Estimated by a model fitted to DFT

ML-r2SCAN+rVV10 run on P-3m1 AgScSe2(10-10) on P63mc CdBr2(0001) [4H polytype] finished: work of separation per unit area = 0.2 J m-2
ML-r2SCAN+rVV10 run on P63/mmc Pr(0001) on R-3c Al2O3(0001) (remark: this method failed a lab check: work of separation) finished: work of separation per unit area = 1.9 J m-2
ML-r2SCAN+rVV10 run on hexagonal TiB2(10-11) on tetragonal CdSnAs2(101) (remark: this method failed a lab check: work of separation) finished: work of separation per unit area = 1.3 J m-2
ML-r2SCAN+rVV10 run on Pm-3m YZn(100) on P63/mmc Ru(0001) finished: work of separation per unit area = 3.8 J m-2
ML-r2SCAN+rVV10 run on cubic YPd3(100) on cubic YSb(100) finished: work of separation per unit area = 2.4 J m-2
ML-r2SCAN+rVV10 run on Ni(001) on NiGe(111) (MnP structure) (remark: this method has passed no lab check, and failed one on pairs that react) finished: interface separation energy = 3.7 J m-2
ML-r2SCAN+rVV10 run on P4/nmm CaHBr(001) on R-3m Sr3V2O8(01-12) finished: work of separation per unit area = 0.3 J m-2
ML-r2SCAN+rVV10 run on hexagonal Nb3S4(10-10) on cubic InSb(100) (remark: this method failed a lab check: work of separation) finished: work of separation per unit area = 1.2 J m-2
ML-r2SCAN+rVV10 run on fcc Rh(111) on tetragonal SnO2(101) (remark: this method failed a lab check: work of separation) finished: work of separation per unit area = 2.1 J m-2
ML-r2SCAN+rVV10 run on I41/amd Sn(110) on P63/mmc Mg(0001) finished: work of separation per unit area = 1.3 J m-2
ML-r2SCAN+rVV10 run on tetragonal Nb5Te4(110) on rhombohedral Sr3P2O8(01-12) (remark: this method failed a lab check: work of separation) finished: work of separation per unit area = 0.7 J m-2
ML-r2SCAN+rVV10 run on hexagonal Be(0001) on tetragonal Ta2Ni(110) finished: work of separation per unit area = 4.4 J m-2
ML-r2SCAN+rVV10 run on cubic ScS(100) on tetragonal CuAl2(211) finished: work of separation per unit area = 1.4 J m-2
ML-r2SCAN+rVV10 run on Sb(0001)–MoO2(100) interface (remark: this method has passed no lab check, and failed one on pairs that react) finished: interface separation energy = 0.5 J m-2
ML-r2SCAN+rVV10 run on cubic ZrMo2(111) on cubic ScAuSn(100) (remark: this method failed a lab check: work of separation) finished: work of separation per unit area = 3.5 J m-2
ML-r2SCAN+rVV10 run on cubic HfW2(100) on cubic ScAl3(100) finished: work of separation per unit area = 4.1 J m-2
ML-r2SCAN+rVV10 run on cubic TiN(100) on tetragonal LaOBr(001) (remark: this method failed a lab check: work of separation) finished: work of separation per unit area = 0.5 J m-2
ML-r2SCAN+rVV10 run on hcp Os(10-11) on sulvanite-type Cu3VSe4(100) (remark: this method failed a lab check: work of separation) finished: work of separation per unit area = 1.8 J m-2
ML-r2SCAN+rVV10 run on rhombohedral Ni3C(01-12) on trigonal Mg4Ta2O9(0001) (remark: this method failed a lab check: work of separation) finished: work of separation per unit area = 1.9 J m-2
ML-r2SCAN+rVV10 run on cubic ErAuSn(110) on trigonal BeF2(10-11) finished: work of separation per unit area = 1.2 J m-2
ML-r2SCAN+rVV10 run on Re(0001) on YTaO4(010) (M′-fergusonite structure) (remark: this method failed a lab check: a work of adhesion's change between two substrates) finished: interface separation energy = 0.8 J m-2
ML-r2SCAN+rVV10 run on cubic TiC(100) on cubic Na2Se(110) (remark: this method failed a lab check: work of separation) finished: work of separation per unit area = 0.5 J m-2
ML-r2SCAN+rVV10 run on C2/c Cu6Sn5(001) on Cmcm InI(001) (remark: this method failed a lab check: work of separation) finished: work of separation per unit area = 0.7 J m-2
ML-r2SCAN+rVV10 run on trigonal PtSe2(0001) on trigonal Ti3O(0001) finished: work of separation per unit area = 2.9 J m-2